# Properties predicted by machine learning for known or invented materials

Calculations on ThMnVNi17 (P4mm) with ML-r²SCAN+D4 yield a formation energy of -0.11 eV per atom. Calculations on the La₇Ag₅Sn₅Pt₂ (101) surface (P4₂/mmc) with ML-r2SCAN yield a work function of 3.22 eV. Calculations on Sn₃Sb₄ (P4̄3m) with ML-r²SCAN+rVV10 yield an electron effective mass m* of 0.211 m_e. Calculations on V(Fe)⁰ in K₂FeGeSi₂O₉ (P2₁/m) (Fe-rich) with ML-r²SCAN+U yield an energy of formation of 8.27 eV. Calculations on V(K)⁰ in KSc₅S₈ (C2/m) (K-rich) with ML-r²SCAN+rVV10 yield an energy of formation of 3.69 eV. Calculations on the junction between In₀.₅₆₂₅Ga₀.₄₃₇₅As₀.₀₆₂₅Sb₀.₉₃₇₅ and In₀.₁₂₅Ga₀.₈₇₅As₀.₁₂₅Sb₀.₈₇₅, pseudomorphic on In₀.₆₂₅Al₀.₃₇₅As(001) with ML-HSE06 with spin–orbit coupling (remark: this method failed a lab check) yield a valence band offset ΔE_v (positive if lower in In₀.₁₂₅Ga₀.₈₇₅As₀.₁₂₅Sb₀.₈₇₅) of 0.19 eV. Calculations on Im-3m Nb(110) on Fm-3m CaTe(100) with ML-r²SCAN+rVV10 with HSE06 band edges (remark: this method failed a lab check) yield a barrier height Φ_Bn of 0.20 eV. With ML-r²SCAN with HSE06 band edges, we obtain for F on Se's site in ZnBeSe2 (I-42d) (in the growth that favours it most) (remark: further charges may be stable) a formation energy with the Fermi level at midgap of 2.15 eV. With ML-r²SCAN+rVV10, we obtain for Rh(111) on Ti-terminated Ti₂AlN(0001) (211 MAX structure) (remark: this method failed a lab check) a work of separation W_sep of 6.41 J/m². With ML-r²SCAN+U, we obtain for the Ca₂NiIrO₆ (001) surface (P2₁/c) an ionization potential (IP) of 4.53 eV. Calculations on amorphous As–Sb (55 at.% As and 45 at.% Sb) with ML-r²SCAN+rVV10 (remark: a learned potential made the glass) yield a formation energy of 0.09 eV per atom. Calculations on Er₄WP₄ (P6̄2m) with ML-r2SCAN yield a compression modulus of 108 GPa. With ML-r²SCAN+rVV10 with HSE06 band edges, we obtain for a NiAl(110) contact to 1L GeSe (remark: this method failed a lab check) a barrier height Φ_Bn of 1.04 eV. With ML-r²SCAN+rVV10, we obtain for GeS(100)/PaN(100) (remark: this method failed a lab check) a work of separation W_sep of 1.51 J/m². Calculations on the junction between BaZr₀.₅Sn₀.₅O₃ and LaScO₃, pseudomorphic on LaScO₃(001) with an ML model of a dielectric-dependent hybrid with spin–orbit coupling (remark: this method failed a lab check) yield a conduction band offset ΔE_c (positive if lower in BaZr₀.₅Sn₀.₅O₃) of 0.04 eV. With ML-HSE06, we obtain for the (110) surface of Ga2Sn2O7 (C2/m) (from the bulk band edges) an ionization potential (IP) of 8.73 eV. Calculations on Ba₃TiMo₂O₉ (C2) with ML-r2SCAN yield a compression modulus of 173 GPa. With ML-r²SCAN+rVV10 with HSE06 band edges, we obtain for V₂C(110) on GeAsSe(001) (remark: this method failed a lab check) a barrier height Φ_Bn of 1.29 eV. With ML-r²SCAN on a learned potential's paths, we obtain for Co vacancy (V(Co)) diffusion in Co₂B (I4/mcm) (path: the easiest) a migration barrier E_m of 1.53 eV. Calculations on N on S's site in CaB4S7 (Pmn21) with ML-HSE06 (remark: further charges may be stable) yield a trap level E_t − E_v (0/1−) of 0.43 eV. Calculations on Ca₅Ge₂O₈(CO₃) (P2₁/c) with ML-r2SCAN yield an effective mass (holes) of 13.5 m_e. With ML-r2SCAN, we obtain for the Be₃Zn₂In₈Ga₂ (010) surface (Cmcm) a work function of 4.16 eV. With ML-r²SCAN+rVV10, we obtain for Se₃H₂O₄ (P4₁2₁2) a formation energy of -0.69 eV per atom. With ML-GW (G₀W₀@r²SCAN), we obtain for C₁₄H₁₆AlNS₂ (P1̄) an estimated bandgap energy of 4.77 eV. Calculations on Cu(100) on orthorhombic YInO₃(100) with ML-r²SCAN+rVV10 with HSE06 band edges (remark: this method failed a lab check) yield a barrier height Φ_Bn of 1.37 eV. With ML-r2SCAN, we obtain for SbMgO₃ (P2₁/c) an effective mass (holes) of 2.50 m_e. With ML-r²SCAN+rVV10, we obtain for amorphous Ta–As–Te (17 at.% Ta, 23 at.% As and 60 at.% Te) (remark: a learned potential made the glass) a dens. of 6.17 g/cm^3. With ML-r2SCAN, we obtain for amorphous AlHfTaOx (Al:Hf:Ta = 46:40:14) (remark: a learned potential made the glass) a static relative permittivity of 14.3. Calculations on Hf₃MgFe₂Si₅ (P3̄) with ML-r2SCAN yield a plasma frequency of 1.80 eV. With ML-HSE06, we obtain for Rb6GePb2Se9 (P-421c) an estimated bandgap energy of 1.90 eV. With ML-r2SCAN, we obtain for Ca₄TiAl₁₂ (Im3̄m) a plasma frequency of 3.51 eV. Calculations on the Hf₇TeO₁₆ (001) surface (P2₁) (from the bulk band edges) with ML-r2SCAN yield an ionization potential (IP) of 6.79 eV.